Machine-learning estimates, not calculations

Compound & Symmetry & Case & Functional & Remark & Result \\
\hline
wurtzite AlN & P63mc & Sc-on-Al substitution adjacent to substitutional Mo on the Al site & surrogate HSE06 & shallow levels aren't counted & transition level above valence band (+3/+2) 0.94 eV \\
monoclinic ZrO2 & P21/c & Hf-on-Zr substitution as a nearest neighbour of the Be-on-Zr substitution & estimated HSE06 & - & pair binding energy (Be_Zr(+1) + Hf_Zr(0) → Be_Zr–Hf_Zr(+1)) 0.07 eV \\
orthorhombic Si2N2O & - & Zn in interstitial configuration, q = +1 & surrogate r2SCAN & - & diffusion barrier 0.4 eV \\
β-Si3N4 & - & Al on Si's site next to Al on Si's site & ML-estimated HSE06 & - & binding energy of the -2 complex -0.75 eV \\
InGaAs2 & - & interstitially diffusing B [-1], ordered zinc-blende & ML-predicted r2SCAN & - & migration enthalpy 1.01 eV \\
α-quartz SiO2 & - & nearest-neighbor pair of zinc in place of one silicon atom and an arsenic atom occupying an oxygen site & ML-estimated HSE06 & - & stabilization energy of the pair in As_O(+1) + Zn_Si(0) → As_O–Zn_Si(+1) 5.69 eV \\
hexagonal La2O3 & - & +1 state of P interstitial & ML-predicted r2SCAN & - & hopping barrier for long-range diffusion 1.33 eV \\
beta-Ga2O3 & - & N interstitial and one O atom in an interstitial position side by side & ML-HSE06 & - & Fermi-level-dependent binding energy at mid-gap 0.79 eV \\
molybdenite (MoS2) & P63/mmc & nearest-neighbour pair of a single Al atom replacing Mo and substitutional C on the S site & ML-HSE06 & - & energy lowering upon pairing, Al_Mo(-2) + C_S(-1) → Al_Mo–C_S(-3) -0.17 eV \\
Cu & Fm-3m & O hopping via vacancies, fcc, on Cu's site, paired with a vacancy of Cu & ML-estimated r2SCAN & - & long-range migration barrier 0.7 eV \\
C & Fd-3m & first-neighbour pair formed by the In-on-C substitution and a single Te atom replacing C & ML-HSE06 & shallow levels aren't counted & transition level for 0/-1 relative to the VBM 4.37 eV \\
4H-SiC & - & O interstitial beside substitutional Au on the C sublattice & ML-predicted HSE06 & shallow levels aren't counted & -1/-2 level relative to the VBM 2.81 eV \\
bixbyite In2O3 & - & C on O's site next to Cl on O's site & estimated HSE06 & shallow levels aren't counted & +3/+1 ionization level above the VBM 2.39 eV \\
BN & F-43m & Nb at a B site next to Si at a N site & estimated HSE06 & - & binding energy for Nb_B(+2) + Si_N(0) → Nb_B–Si_N(+2) 1.33 eV \\
zinc-blende ZnTe & - & Cr interstitial [+3] & ML-predicted HSE06 & - & long-range migration barrier 0.96 eV \\
MgO & Fm-3m & H interstitial adjacent to Y on the Mg sublattice & ML-predicted HSE06 & - & E_B (neutral) 3.34 eV \\
HfZrO4 & Pc & Sc on Zr's site next to interstitial H, an ordered alloy & surrogate HSE06 & - & defect-pair binding energy for Sc_Zr(-1) + H_i(-1) → Sc_Zr–H_i(-2) 0 eV \\
cubic BAs & F-43m & Mg on B's site next to interstitial H & ML-HSE06 & shallow levels aren't counted & position of the 0/-2 level above the VBM 1.59 eV \\
fluorite CeO2 & - & interstitial N and Sc occupying one Ce site on neighbouring sites & estimated HSE06 & shallow levels aren't counted & -1/-2 ionization level above the VBM 2.47 eV \\
α-Al2O3 & R-3c & complex of an extra Li atom between lattice sites and Cl substituting for O at nearest-neighbour separation & ML-predicted HSE06 & shallow levels aren't counted & E(+2/0) − E_VBM 6.92 eV \\
monoclinic HfO2 & - & extra, interstitial lithium atom paired with a Ni_i interstitial & ML-estimated HSE06 & - & binding energy (positive if they attract) (Li_i(+1) + Ni_i(+3) → Li_i–Ni_i(+4)) -0.56 eV \\
crystalline InGaZnO4, with Ga and Zn ordered in rows & - & Al_Ga-B_Ga complex & estimated HSE06 & shallow levels aren't counted & +1/0 ionization level above the VBM 0.3 eV \\
wurtzite GaN & - & 1NN complex of Cu substituting for Ga with the Ga interstitial & estimated HSE06 & shallow levels aren't counted & +2/+1 ionization level above the VBM 0.06 eV \\
rutile TiO2 & P42/mnm & nearest-neighbor pair of N at an O site and Ge on the Ti site & ML-estimated HSE06 & - & binding energy (positive if they attract) (between neutral defects) 0.04 eV \\